Surrogate-model predictions

{"compound": "Fm-3m Cu(111) on Fm-3m CeO2(110)", "method": "ML-r2SCAN+rVV10", "remark": "this method failed a lab check: work of separation", "ideal work of separation (W_sep) [J/m2]": 1.1}
{"compound": "cubic LaPb3 (111)/hexagonal InGaO3 (0001)", "method": "ML-r2SCAN+rVV10", "remark": "this method failed a lab check: work of separation", "ideal work of separation (W_sep) [J/m2]": 1.1}
{"compound": "NaCl-type HoS (100)/orthorhombic Sb2S3 (101)", "method": "ML-r2SCAN+rVV10", "remark": "this method failed a lab check: work of separation", "ideal work of separation (W_sep) [J/m2]": 1.2}
{"compound": "cubic antiperovskite Ca3PN (110)/cubic GaN (100)", "method": "ML-r2SCAN+rVV10", "ideal work of separation (W_sep) [J/m2]": 2.8}